1. C5H9O4PS (Pna21, No. 33), interstitial sulfur diffusion, ion charge: 2, path: the easiest: ML-HSE06 on a learned potential's paths migration barrier 0.63 eV
2. a-SiTaOxNy (Si:Ta = 62:38, O:N = 82:18): ML-r2SCAN (remark: a learned potential made the glass) formation energy E_f -2.51 eV atom⁻¹
3. Ca3Fe4P4 (I-43m), (100) surface, from the bulk band edges: ML-HSE06 ionisation energy 3.58 eV
4. cubic Cu3VS4(100) deposited on TiO2(112) [I41/amd]: ML-r2SCAN+rVV10 with HSE06 band edges valence band discontinuity ΔEv (positive if higher in Cu3VS4) 2.72 eV
5. ZnInHfN3 (Cmc21, No. 36), (100) facet, from the bulk band edges: ML-r2SCAN ionisation energy 5.14 eV
6. Mg2FeH6 (Fm-3m, No. 225): ML-r2SCAN static k value 17.6
7. a-Si0.7Mg0.3O1.7/GaN interface: ML-r2SCAN with hybrid band edges (remark: a learned potential made the glass; this method failed a lab check) conduction band discontinuity ΔEc (positive if higher in Si0.7Mg0.3O1.7) 3.55 eV
8. K4YZr8Rh3O24 (P-31m, No. 162): ML-HSE06 predicted band gap 3.94 eV
9. argyrodite-type Ag7TaS6 (Pc, No. 7), Ti_Ta defect: ML-r2SCAN with HSE06 band edges (remark: further charges may be stable) (0/1-) acceptor level above the valence band 0.08 eV
10. WO3 (P21/c, No. 14), Ti_W defect: ML-r2SCAN with HSE06 band edges (remark: further charges may be stable) (0/1-) acceptor level above the valence band 1.09 eV
11. TaP (P42mc): ML-r2SCAN incompressibility 214 GPa
12. Co3Ga/a-Al2O3: ML-r2SCAN (remark: a learned potential made the glass) unrelaxed interfacial separation energy per unit area 0.99 J m-2
13. SrSc4N3Sb (P4/nmm): ML-r2SCAN shear modulus G 52 GPa
14. ScCu/AlGaAs2(110): ML-r2SCAN with HSE06 band edges (remark: this method failed a lab check) ΦBn 0.62 eV
15. ZrB2 on 4H-SiC(0001): ML-r2SCAN with HSE06 band edges (remark: this method failed a lab check) ΦBn 1.14 eV
16. ordered Hf0.5Zr0.5O2 (I41/amd, No. 141): ML-r2SCAN ε∞ (r2SCAN) 4.74